README: all listed values are machine-learned estimates of what the stated method would give and should not be cited as calculations or measurements. Some random noise has been added.

Note on Zr(0001) on Ti-ended aluminium diboride-type TiB2(0001) with N at a dose of 1.2e15 cm^-2 where the two meet (remark: not checked against measurements): relaxed separation energy per unit area with estimated r2SCAN is about 3.9 J/m².
In this work, the work of separation after relaxation for the K(110)/TaN(110) (rock salt structure) junction incorporating 4.1 F atoms per square nanometre (remark: this method has passed no lab check, and failed one on pairs that react) at the estimated r2SCAN+rVV10 level is 1.2 J/m².
Going by estimated HSE06, the pair stabilization energy (energy saved by combining two neutral defects into a neutral complex) for the 1NN complex of an interstitial Ti atom with Be on a host lattice site in silicon should be about 2.36 eV.
Density functional theory with estimated r2SCAN puts the segregation energy per dopant atom for Be substituting for Si at the Si(001) face beneath a layer of VGe2 (CrSi2 type) (remark: an idealized interface) at -2.3 eV.
If estimated HSE06 is used for one Ca atom in place of a host C atom next to Cu at a site normally held by C in diamond, the resulting defect binding energy (pair and separate parts all uncharged, positive means bound) is about 3.1 eV.
Result for the Al(111)/B-ended aluminium diboride-type AlB2(0001) stack with a sheet density of 1.2e15 Cr atoms per cm² between the layers (remark: not checked against measurements), estimated r2SCAN level, relaxed adhesion energy (work per area to split the interface, minimized over which surface keeps the impurity): about 3.7 J/m2.
Next is an interstitial Fe atom at the Li/Si(001) interface (remark: an idealized interface), where estimated r2SCAN puts the minimum segregation energy (interface minus semiconductor interior, at the most favourable site) at -1.2 eV.
We consider a monovacancy with one Mg and two Te substituted in its first shell in Ge (Fd-3m), for which the estimated HSE06 total binding energy (fully separated minus clustered, neutral charge states throughout) is 6.2 eV.
Next is one Ca atom in place of a host Mg atom adjacent to the Sr-on-Mg substitution in rock-salt MgO (remark: all defects neutral), where estimated HSE06 puts the defect-pair binding energy at about 0.7 eV.
Note on the interface between Sr(001) and Ti-ended TiB2(0001) (aluminium diboride structure) containing O at a dose of 2.7e14 cm^-2 (remark: this method has passed no lab check, and failed one on pairs that react): work of adhesion (energy per area to part the interface into relaxed surfaces, leaving the impurity where the energy is lower) with estimated r2SCAN+rVV10 is about 1.8 J/m2.
System: Ti-ended 211 MAX-type Ti2AlN(0001) covered first with an amount of N equivalent to 0.40 ML and then with Ta(110) (remark: not checked against measurements); functional: estimated r2SCAN; relaxed work of separation (impurity left on the energetically preferred surface): 4.99 J/m2.
For the interfacial work of separation of Ta(110)/molybdenum disilicide-type WSi2(101) with an amount of O equivalent to 0.91 ML between film and substrate (remark: this method has passed no lab check, and failed one on pairs that react), estimated r2SCAN+rVV10 yields about 0.9 J/m2.
When the Sn_Si substitutional defect placed at the V3Ge (relaxed from COD 1538974)-on-SiGe(110) interface (remark: an idealized interface) is treated with estimated r2SCAN, the segregation energy (dopant energy at the best interface site minus that inside the semiconductor) is -0.4 eV.
This section concerns Ti at an interstitial site at the junction of W5Si3 and Si(111) (remark: an idealized interface), whose solute segregation energy (energy with the dopant at its preferred interface site less that with it in the semiconductor) in estimated r2SCAN is about -2.6 eV.
